Predictions of a model fitted to DFT for possibly hypothetical materials (not calculations):

## SbCr2 (space group No. 58)
ML-DD-r²SCANH with spin-orbit coupling results
predicted band gap: 0.6 eV

## Cu5Sr9BeAl5Te20 (space group No. 82)
ML-HSE06 hybrid DFT results
predicted band gap: 2.3 eV

## nickel sodium fluoride NiNaF4 (space group No. 2)
ML-HSE06 hybrid DFT results
predicted band gap: 3.1 eV

## Bi2AmO4Br (space group No. 111)
ML-HSE06 hybrid DFT results
predicted band gap: 1.9 eV

## ordered GaY2Sb1.6As1.4 (space group No. 5)
ML-HSE06 hybrid DFT results
predicted band gap: 0.1 eV

## Ba7CaCeV3O18 (space group P-1)
ML-HSE06 hybrid DFT results
predicted band gap: 2.9 eV

## sodium lead vanadium iodide NaPbVI6 (space group No. 19)
ML-HSE06 hybrid DFT results
predicted band gap: 1.3 eV

## NdY2AgSnS7 (space group No. 4)
ML-HSE06 hybrid DFT results
remark: 4f levels left out
predicted band gap: 1.9 eV

## Ca2SiO4 (space group No. 95)
ML-G0W0 with spin-orbit coupling results
predicted band gap: 7.3 eV

## AmB4O8 (space group No. 64)
ML-HSE06 hybrid DFT results
predicted band gap: 2.2 eV

## calcium molybdenum iron oxide CaMoFe2O6 (space group No. 146)
ML-HSE06 hybrid DFT results
predicted band gap: 1.3 eV

## ordered Na0.5Li0.5Ca2SbO (space group No. 10)
ML-HSE06 hybrid DFT results
predicted band gap: 1.5 eV

## SrBe4SnO7 (space group P63mc)
ML-HSE06 hybrid DFT results
predicted band gap: 6.2 eV

## ZrRuSi2Po6 (space group No. 146)
ML-QSGW results
predicted band gap: 0.8 eV

## Ni2GeO5 (space group No. 2)
ML-HSE06 hybrid DFT results
predicted band gap: 1.9 eV

## lithium cesium beryllium phosphide Li2Cs2BeP2 (space group No. 166)
ML-HSE06 hybrid DFT results
predicted band gap: 2.0 eV

## Li9Pr4Cd2AgO14 (space group No. 12)
ML-HSE06 hybrid DFT results
remark: 4f levels left out
predicted band gap: 2.2 eV

## barium calcium zirconium sulfide BaCaZrS4 (space group No. 107)
ML-HSE06 hybrid DFT results
predicted band gap: 1.2 eV

## indium technetium sulfide In2TcS (space group No. 127)
ML-HSE06+D3 results
predicted band gap: 0.0 eV

## intermetallic RhAu2Al6 (space group No. 139)
ML-HSE06 hybrid DFT results
predicted band gap: 0.0 eV

## Cs2BeGeTe4 (space group No. 15)
ML-HSE06 hybrid DFT results
predicted band gap: 1.2 eV

## barium manganese tantalum oxide Ba5MnTa24O66 (space group No. 5)
ML-HSE06 hybrid DFT results
predicted band gap: 3.8 eV

## Cu2GaSe2S (space group No. 9)
ML-HSE06 hybrid DFT results
predicted band gap: 0.0 eV

## lithium copper vanadium selenide LiCu5V2Se8 (space group No. 111)
ML-HSE06 hybrid DFT results
predicted band gap: 1.6 eV

## C14H15ClN2O2Mo (space group No. 2)
ML-HSE06 hybrid DFT results
predicted band gap: 3.3 eV

## potassium magnesium indium chloride K3MgIn3Cl8 (space group No. 166)
ML-HSE06 hybrid DFT results
predicted band gap: 3.7 eV

## Cs2OSeCl4 (space group No. 63)
ML-HSE06 hybrid DFT results
predicted band gap: 4.2 eV

## RbMg2GaF8 (space group P21/c)
ML-HSE06 hybrid DFT results
predicted band gap: 8.4 eV

## barium neodymium platinum oxide BaNd2PtO5 (space group No. 127)
ML-HSE06 hybrid DFT results
remark: 4f levels left out
predicted band gap: 3.8 eV

## RbTaAl2Si2O10 (space group No. 12)
ML-HSE06+D3 results
predicted band gap: 6.1 eV

## platinum gold indium telluride PtAuInTe3 (space group No. 63)
ML-HSE06 hybrid DFT results
predicted band gap: 0.0 eV

## Bi2Ge2O7 (space group No. 227)
ML-G0W0 with spin-orbit coupling results
predicted band gap: 3.8 eV